Rough figures, taken from calculations and perturbed at random.

Modelling SnO(001) (P4/nmm) grown on CdO(100) (Fm$\bar{3}$m) with approximate r2SCAN+rVV10 with HSE06 band edges, one finds that the conduction offset (film less substrate) is about 0.28 eV.
In approximate r2SCAN+rVV10 with HSE06 band edges, the valence offset (film less substrate) associated with Ca$_{2}$ZnN$_{2}$(001) (I4/mmm) grown on TiO$_{2}$(112) (I4$_{1}$/amd) is about 3.86 eV.
For silicon contacted by amorphous Hf$_{0.50}$Si$_{0.50}$ (sample 2) with B in place of Si at site 1 of plane 3 (4 neighboring Si atoms), approximate r2SCAN (VASP, relaxed, spin orbit: False) gives the segregation energy from the bulk as about -0.69 eV.
The transition level below conduction band (0/-1) obtained with approximate DFT-HSE06 for calcium substituting for tin in tetragonal rutile tin dioxide is 2.13 eV.
This section concerns P for Si in plane 1 (site 3, with 4 Ti and 2 Si as neighbours) at a contact of amorphous Ti0.50(Si,Ge)0.50 on Si0.5Ge0.5, sample 6, whose segregation energy from the bulk in approximate r2SCAN (VASP, unrelaxed, cells: 2, k points: 2) is about -1.68 eV.
If approximate r2SCAN+rVV10 with HSE06 band edges is used for the 2D heterostructure GaSe/GeBi$_{2}$Te$_{4}$ (remark: this method failed a lab check: barrier for holes), the resulting hole barrier from the lower sheet into the upper is about 1.3 eV.
With the approximate DFT-r2SCAN functional, the segregation energy per defect for a Σ5(310) grain boundary in Mo with C in hole 1 and C for its tight atom works out to -1.84 eV.
According to approximate DFT-HSE06, the metastable transition level below conduction band (+2/+1) for interstitial H next to interstitial H in HfSiO4 (I41/amd) equals about 1.01 eV.
We report the approximate DFT-r2SCAN transition level above valence band (+1/0) for the complex formed by hafnium substituting for aluminum and lithium substituting for aluminum in wurtzite aluminum nitride as about 0.5 eV.
The approximate r2SCAN with HSE06 band edges result for the electron barrier of the AlGaAs$_{2}$(001)–Mo$_{3}$S$_{4}$ interface (remark: this method failed its lab check) is 0.57 eV.
As for Ga on Mg's site next to Na on Mg's site in MgO (Fm-3m), the transition level above valence band (0/-2) with approximate PBE0 comes out at about 6.12 eV.
The entry for crystalline Pt on amorphous HfO2 (remark: a learned potential made the glass) records the approximate DFT-r2SCAN unrelaxed work of separation as 1.4 J/m².
For the energy relative to the main interface site (in place of Si, in the fifth atomic layer of Si) for Be in place of Ge or Si at the interface of Si0.5Ge0.5 on Si(110) (1.19×10¹⁴ per cm²) (remark: the alloy is an ordered stand-in), the approximate DFT-r2SCAN value is about 0.51 eV.
For the complex formed by sulfur substituting for oxygen and a lithium interstitial in alpha-quartz silica (No. 154) (remark: S_O–Li_i(+1) is lower with its parts further apart; the host may rearrange around S_O–Li_i(0)), we find the approximate DFT-HSE06 metastable transition level below conduction band (+1/0) to be 0.9 eV.
